Values estimated by a neural network (not simulated directly).

Mg4O3(OH)2 [P6322], (0001) face by ML-r2SCAN meta-GGA → surface energy γ 0.5 J m-2
Au2Ga/Si(111) Schottky junction by ML-r2SCAN with HSE06 band edges (remark: this method failed a lab check) → ΦBn 0.8 eV
Be7CdO8 [Pca21], temperature: 300 by ML-r2SCAN meta-GGA → directionally averaged lattice thermal conductivity κl at 300 K for a monoisotopic composition (Peierls–Boltzmann equation, r2SCAN) 18 W m-1 K-1
Ni(111) in contact with B-type pentoxide-structured Nb2O5(111) by ML-r2SCAN+rVV10 (remark: this method failed a lab check) → interfacial work of separation 1.3 J m-2
Pm-3m PdCu3(100) on C2/m In2Si2O7(010) by ML-r2SCAN+rVV10 with HSE06 band edges (remark: this method failed a lab check) → ΦBn 1.5 eV
amorphous Ti72Mn28 oxide by ML-r2SCAN meta-GGA (remark: a learned potential made the glass) → static relative permittivity 26
BaSc2ZrCaCO [P4/nmm], (001) face by ML-r2SCAN meta-GGA → electron work function 2.3 eV
AuCu/GaP(110) Schottky junction by ML-r2SCAN with HSE06 band edges (remark: this method failed a lab check) → ΦBn 1.4 eV
ordered Hg0.2Zn0.8SiAs2 [I-4], B replacing Si by ML-r2SCAN with HSE06 band edges (remark: further charges may be stable) → transition level ε(0/-) measured from the VBM 0.0 eV
SrDy2O5 [Pmn21] by ML-PBE0 (remark: 4f levels left out) → estimated energy gap 6.2 eV
V3Pt/GaSb(110) Schottky junction by ML-r2SCAN meta-GGA → interface energy per unit area 0.9 J m-2
AgFePO4 [P21/c] by ML-r2SCAN meta-GGA (remark: without LO-TO splitting) → highest-frequency Γ mode without LO–TO splitting 1091 cm^-1
NbGa3 [P21212], (102) face by ML-r2SCAN meta-GGA → r2SCAN-calculated adsorption energy E_ads for H2O -0.7 eV
Zr4Cu3Ni9O20 [P3] by ML-PBEsol+U → optical dielectric constant 6.3
TiIr/CdZnTe2(001) Schottky junction by ML-r2SCAN meta-GGA → interface energy per unit area 0.8 J m-2
BaAlSi4O3P5 [Cmc21] by ML-HSE06 hybrid DFT → optical dielectric constant 5.4